Learned estimates of DFT results for possibly hypothetical materials

We ran ML-r2SCAN on Ga₃NbTi₅ in P6₃/mcm and found that its predicted Eg is 0.00 eV.
We ran ML-r2SCAN+rVV10 with HSE06 band edges on ML WSSe (S side down) in contact with zinc(0001) (remark: this method failed a lab check) and found that its ΦBn is 0.37 eV.
We ran ML-r2SCAN on amorphous Co49Sr23Zr17N11 oxide (remark: a learned potential made the glass) and found that its static dielectric constant is 14.2.
We ran ML-r2SCAN on amorphous In51Ga28Sn11Zn10 oxide (remark: a learned potential made the glass) and found that its static dielectric constant is 14.7.
We ran ML-r2SCAN on the PtPd₂Co (001) surface in P4/mmm and found that its WF is 4.82 eV.
We ran an ML model of a learned potential on amorphous Si63Ta37 oxynitride with 35% N and found that its ρ_mass is 4.64 g cm⁻³.
We ran ML-r2SCAN with HSE06's shift on amorphous Si69Mg31 oxynitride with 53% N (remark: a learned potential made the glass; this method failed a lab check) and found that its predicted Tauc band gap is 4.98 eV.
When the Cd₂SeTe(001)–lithium interface is calculated with ML-r2SCAN, the interfacial energy is -3.91 J/m^2.